Compound & Space group & Case & Theory & Remark & Result \\
\hline
monoclinic Y$_{2}$SiO$_{5}$ & C2/c & $\mathrm{N_{Si}}$ defect & an ML model of the study of a defect (r2SCAN, against HSE06's band edges, with one trapped carrier's self-interaction removed) & further charges may be stable & mid-gap defect formation energy in the most favourable chemical-potential limit 5.33 eV \\
triclinic Fe(NO$_{3}$)$_{3}$·5H$_{2}$O & P$\bar{1}$ & - & ML-r2SCAN+U & - & incompressibility 19.5 GPa \\
WO$_{3}$ (001)/Si$_{3}$Ge (210) [diamond structure (310)] heterointerface & - & - & ML-r2SCAN+rVV10 with HSE06 band edges & - & E$_{v}$(WO$_{3}$) - E$_{v}$(Si$_{3}$Ge) -2.24 eV \\
LiF (100)/Li$_{2}$AgSb (100) heterointerface, fit 3 & - & - & ML-r2SCAN+rVV10 with HSE06 band edges & - & E$_{v}$(LiF) - E$_{v}$(Li$_{2}$AgSb) -7.25 eV \\
amorphous SiO$_{2}$/HfO$_{2}$ stack with an oxide layer whose cations are 75% titanium and 25% strontium & - & - & ML-r2SCAN meta-GGA & a learned potential made the glass; this method failed a lab check; the HfO2 is largely crystalline & ΔV$_{T}$ -0.395 V \\
Pt4PbGe6P6 & R-3 & - & ML-DFT (PBEsol) & - & estimated energy band gap 0.00 eV \\
(100)-oriented cubic CdAl$_{2}$Te$_{4}$ surface & Fd$\bar{3}$m & - & ML-r2SCAN meta-GGA & - & surface energy per unit area 0.30 J/m^2 \\
HfY on amorphous Al2O3 with 7 O/nm² between them & - & - & ML-r2SCAN meta-GGA & a learned potential made the glass; this method failed a lab check & effective work function (EWF) 3.16 eV \\
amorphous SiO$_{2}$/HfO$_{2}$ stack with an oxide layer whose cations are 50% barium and 50% thorium & - & - & ML-r2SCAN meta-GGA & a learned potential made the glass; this method failed a lab check; the HfO2 is largely crystalline & ΔV$_{T}$ -0.938 V \\
(20$\bar{2}$1)-oriented hexagonal NaZn$_{4}$Sb$_{3}$ surface & P6$_{3}$/mmc & - & ML-r2SCAN meta-GGA & - & surface energy per unit area 0.38 J/m^2 \\
interface of In$_{0.375}$Ga$_{0.625}$As$_{0.25}$P$_{0.75}$ with GaAs on GaAs(110) & - & - & ML-HSE06+SOC & this method failed a lab check & E$_{v}$(In$_{0.375}$Ga$_{0.625}$As$_{0.25}$P$_{0.75}$) - E$_{v}$(GaAs) -0.30 eV \\
NbAs$_{2}$ (10$\bar{1}$) deposited on Te$_{2}$SeO$_{7}$ (010) [Pmn2$_{1}$] & - & - & ML-r2SCAN+rVV10 with HSE06 band edges & this method failed a lab check & electron Schottky barrier 0.58 eV \\